{"compound": "K6Ag2Sb2Mo6Se13", "space_group": "P-1, No. 2", "system": "neutral selenium-site vacancy, Se-rich", "method": "ML-r2SCAN meta-GGA", "formation energy [eV]": 2.8}
{"compound": "hexagonal BeO(0001)B grown on tetragonal ZrO2(100)", "method": "ML-r2SCAN+rVV10", "remark": "this method failed a lab check", "work of separation [J/m²]": 2.0}
{"compound": "aluminium antimonide (AlSb)", "space_group": "P6_3mc, No. 186", "system": "magnesium dopant on an aluminum site, in the growth that favours it most", "method": "ML-r2SCAN+rVV10 with HSE06 band edges", "remark": "further charges may be stable", "formation energy with Fermi level in mid gap [eV]": 0.1}
{"compound": "Tl2CoF4 (thallium cobalt fluoride)", "space_group": "Pm, No. 6", "method": "ML-r2SCAN+D4", "bulk modulus [GPa]": 39}
{"compound": "lutetium oxide fluoride (LuOF)", "space_group": "P4/nmm, No. 129", "system": "(113) face", "method": "ML-r2SCAN meta-GGA", "surface energy [J/m²]": 1.0}
{"compound": "1L WS2 channel with an amorphous Pr0.8Be0.2O0.85N0.37 dielectric", "method": "ML-r2SCAN with hybrid band edges", "remark": "a learned potential made the glass; this method failed a lab check; 4f levels left out", "electron barrier [eV]": 2.2}
{"compound": "Hf2Au on top of Si(110), with Zr segregated at the interface", "method": "ML-r2SCAN with HSE06 band edges", "remark": "this method failed a lab check", "electron barrier [eV]": 0.3}
{"compound": "(La0.53Al0.47)2O3 glass", "method": "ML-r2SCAN meta-GGA", "remark": "a learned potential made the glass", "static dielectric constant": 18}
{"compound": "amorphous Si74Hf21Ni5 oxide", "method": "ML-r2SCAN+rVV10", "remark": "a learned potential made the glass", "Young's modulus [GPa]": 71}
{"compound": "Cd9Te7Se2", "space_group": "F222", "method": "ML-r2SCAN+rVV10", "shear modulus [GPa]": 14}
{"compound": "VIr2S6", "space_group": "P42/mnm", "system": "(211) surface", "method": "ML-r2SCAN meta-GGA", "surface energy [J/m²]": 0.9}
{"compound": "GaP/InGaP (In content 25%), (001) orientation, at the in-plane lattice constant of GaAs", "method": "ML-HSE06+SOC", "remark": "this method failed a lab check", "electron barrier from the first layer into the second [eV]": 0.2}
{"compound": "amorphous Al67Mg33 oxide", "method": "ML-r2SCAN meta-GGA", "remark": "a learned potential made the glass", "predicted gap with tail states [eV]": 3.8}
{"compound": "amorphous ZrO2–Zr3Si interface", "method": "ML-r2SCAN meta-GGA", "remark": "a learned potential made the glass; this method failed a lab check", "effective work function [eV]": 3.7}
{"compound": "Au-doped Al at 400 K", "method": "ML-r2SCAN meta-GGA", "free energy of segregation to grain boundaries [eV]": -0.5}
{"compound": "Zr2ZnAu3Ge2 (zirconium zinc gold germanide)", "space_group": "P-4m2, No. 115", "system": "(112) face", "method": "an ML model of the study of adsorption in HSE06 (starting from r2SCAN's structures)", "adsorption energy of H by HSE06 [eV]": -0.4}
{"compound": "PtHgSb (platinum mercury antimonide)", "space_group": "F-43m, No. 216", "system": "(100) face", "method": "ML-RPBE", "adsorption energy of F by RPBE [eV]": 0.2}
{"compound": "Nb-Os compound NbOs", "space_group": "P4/mmm, No. 123", "method": "ML-r2SCAN meta-GGA", "predicted band gap [eV]": 0.0}
{"compound": "Ca6PoSe5", "space_group": "C2/m", "method": "ML-r2SCAN+rVV10", "remark": "without LO-TO splitting", "highest zone-center phonon frequency [cm⁻¹]": 234}
{"compound": "BeSi7P8", "space_group": "F-43m", "method": "ML-r2SCAN meta-GGA", "bulk modulus [GPa]": 93}
{"compound": "K2Mo3Te3O16", "space_group": "C2, No. 5", "method": "ML-HSE06 hybrid DFT", "predicted band gap [eV]": 3.9}
{"compound": "hexagonal AuSn(10-10) on tetragonal MgAs4(100)", "method": "ML-r2SCAN+rVV10 with HSE06 band edges", "remark": "this method failed a lab check", "electron barrier [eV]": 0.8}
{"compound": "Ba0.5Pb0.5Sn0.5Ti0.5O3/Ba0.5Sr0.5Zr0.5Ge0.5O3, (001) orientation, at the in-plane lattice constant of SrZrO3", "method": "an ML model of a dielectric-dependent hybrid+SOC", "remark": "this method failed a lab check", "electron barrier from the first layer into the second [eV]": 1.7}
{"compound": "Sc-Pt-Rh compound Sc3Pt8Rh", "space_group": "R3m, No. 160", "system": "platinum vacancy migration, path: the easiest", "method": "ML-r2SCAN on a learned potential's paths", "migration barrier [eV]": 1.3}
{"compound": "P-3m1 Sb2Te(0001) on I4/mmm Tb2O2Te(102), fit 2", "method": "ML-r2SCAN+rVV10", "remark": "this method failed a lab check", "work of separation [J/m²]": 0.5}
{"compound": "Al2Zn2P", "space_group": "P-3m1", "method": "ML-r2SCAN meta-GGA", "plasma energy in r2SCAN [eV]": 6.5}
{"compound": "ZrTa5N5", "space_group": "C2/m", "system": "(010) surface", "method": "ML-r2SCAN meta-GGA", "work function [eV]": 3.0}
{"compound": "LaYTe3 (lanthanum yttrium telluride)", "space_group": "Cmcm, No. 63", "system": "rhodium dopant on a lanthanum site, in the growth that favours it most", "method": "ML-r2SCAN+rVV10 with HSE06 band edges", "remark": "further charges may be stable", "formation energy with Fermi level in mid gap [eV]": 2.0}
{"compound": "Zr-Cu-Al compound ZrCuAl2", "space_group": "P4/mmm, No. 123", "method": "ML-DFT (PBEsol)", "resistivity at 300 K [μΩ cm]": 11}
{"compound": "CoNbO4", "space_group": "C2/m", "method": "ML-r2SCAN+U", "static dielectric constant": 12}
{"compound": "Rb2Ni", "space_group": "Fm-3m", "method": "ML-r2SCAN meta-GGA", "bulk modulus [GPa]": 12}
{"compound": "amorphous Si0.6Zr0.4O1.71N0.19 on 3C-SiC", "method": "ML-r2SCAN with hybrid band edges", "remark": "a learned potential made the glass; this method failed a lab check", "electron barrier [eV]": 2.6}